A fitted model's guesses for possibly hypothetical materials (not calculations)

When NiBi2TeO6 (R3) is calculated with ML-r2SCAN+U, the electron effective mass along [001] is 1.19 m0.
We ran ML-r2SCAN on Zn2SnSiP4 (I-42m) and found that its electron effective mass along [001] is 0.47 m0.
We ran ML-r2SCAN on V2Cu2BaO8 (I-42d) and found that its electron effective mass along [001] is 15.4 m0.
When Li2YTcN4 (Pmn21) is calculated with ML-r2SCAN, the electron effective mass along [001] is 1.91 m0.
We ran ML-r2SCAN+rVV10 on Mn6Zn4I5O5F5 (P3m1) and found that its electron effective mass along [001] is 1.09 m0.
We ran ML-r2SCAN+rVV10 on La3Te4Br (Pnma) and found that its electron effective mass along [001] is 0.54 m0.
We ran ML-r2SCAN on Ca2AgBiS4 (R-3) and found that its electron effective mass along [001] is 0.80 m0.
We ran ML-r2SCAN on ScFe3AsPb3I3O9 (P-1) and found that its electron effective mass along [001] is 7.9 m0.
We ran ML-r2SCAN on Be2Mg4Te3O3 (I-42d) and found that its electron effective mass along [001] is 0.55 m0.
When Sr2BaS3 (P-3m1) is calculated with ML-r2SCAN+rVV10, the electron effective mass along [001] is 0.47 m0.
When BiScLa2Se6 (P21) is calculated with ML-r2SCAN+rVV10, the electron effective mass along [001] is 1.04 m0.
When InBi2O4F (P4/mmm) is calculated with ML-r2SCAN, the electron effective mass along [001] is 0.36 m0.
When RhHgRbF6 (Imma) is calculated with ML-r2SCAN, the electron effective mass along [001] is 2.53 m0.
We ran ML-r2SCAN on Cs3KCr2O8 (P-3m1) and found that its electron effective mass along [001] is 9.3 m0.
When Al2Te5 (Cmc21) is calculated with ML-r2SCAN+rVV10, the electron effective mass along [001] is 1.44 m0.
We ran ML-r2SCAN+rVV10 on InBa3Se4Br (I4/mcm) and found that its electron effective mass along [001] is 0.46 m0.
We ran ML-r2SCAN+rVV10 on MgZnBaSbAs (Cmc21) and found that its electron effective mass along [001] is 0.62 m0.
We ran ML-r2SCAN+rVV10 on SnNbF7 (P21/m) and found that its electron effective mass along [001] is 7.7 m0.
When YbBaSi7C3N13 (P63mc) is calculated with ML-r2SCAN, the electron effective mass along [001] is 15.1 m0.
We ran ML-r2SCAN on AlAuS2 (Fdd2) and found that its electron effective mass along [001] is 0.49 m0.
When PdCoAg2O4 (P-3m1) is calculated with ML-r2SCAN+U, the electron effective mass along [001] is 0.62 m0.
We ran ML-r2SCAN on ScAgNa2F8 (Cmmm) and found that its electron effective mass along [001] is 4.2 m0.
When AlSr2AgSe4 (C2) is calculated with ML-r2SCAN+rVV10, the electron effective mass along [001] is 0.278 m0.
When Np5NaSe8 (I-4) is calculated with ML-r2SCAN, the electron effective mass along [001] is 5.6 m0.
We ran ML-r2SCAN+rVV10 on GaTeBr (Pca21) and found that its electron effective mass along [001] is 0.45 m0.
When Bi2Ba2O5 (P63/m) is calculated with ML-r2SCAN, the electron effective mass along [001] is 0.54 m0.
We ran ML-r2SCAN on Au3GdF12 (R-3c) and found that its electron effective mass along [001] is 3.6 m0.
When GaCsSb4 (Pnma) is calculated with ML-r2SCAN+rVV10, the electron effective mass along [001] is 0.90 m0.
When Rb2LiIrCl6 (P-3m1) is calculated with ML-r2SCAN+rVV10, the electron effective mass along [001] is 3.7 m0.
We ran ML-r2SCAN+U on GaVO3 (R-3) and found that its electron effective mass along [001] is 7.7 m0.
We ran ML-r2SCAN on ZrCa7N6 (Ibam) and found that its electron effective mass along [001] is 0.44 m0.
When Cr2ScInO6 (R3) is calculated with ML-r2SCAN+U, the electron effective mass along [001] is 2.08 m0.